tetragonal Au₁₂CaSn₃ in #123
functional: ML-DFT-r2SCAN
density of states at the Fermi level: 0.319 per eV per atom

hexagonal Au₂Ba₂BiSb in #187
functional: ML-r2SCAN+rVV10
density of states at the Fermi level: 0.0409 per eV per atom

cubic InScZn₂ in #225
functional: ML-DFT-r2SCAN
density of states at the Fermi level: 0.292 per eV per atom

monoclinic BiLa₅Sb in #15
functional: ML-r2SCAN+rVV10
density of states at the Fermi level: 0.94 per eV per atom

LaY2ScS4 in P3m1
functional: ML-DFT-r2SCAN
density of states at the Fermi level: 0.450 per eV per atom

rhombohedral Cr₂Pt₃ in #166
functional: ML-DFT-r2SCAN
density of states at the Fermi level: 0.644 per eV per atom

trigonal Fe₁₂Ge₂NiSc₄Si₅ in #143
functional: ML-DFT-r2SCAN
density of states at the Fermi level: 0.516 per eV per atom

tetragonal BiLa₄Sn₂ in #122
functional: ML-DFT-r2SCAN
density of states at the Fermi level: 0.83 per eV per atom

tetragonal CuInMg₂Ni₂Zn₂ in #129
functional: ML-DFT-r2SCAN
density of states at the Fermi level: 0.379 per eV per atom

Mg2Ir3Co in R-3m
functional: ML-DFT-r2SCAN
density of states at the Fermi level: 0.77 per eV per atom

rhombohedral Rh₂₁Si₆U₂ in #148
functional: ML-DFT-r2SCAN
density of states at the Fermi level: 0.72 per eV per atom

Sc12AsSe9S4 in P-42m
functional: ML-r2SCAN+rVV10
density of states at the Fermi level: 0.370 per eV per atom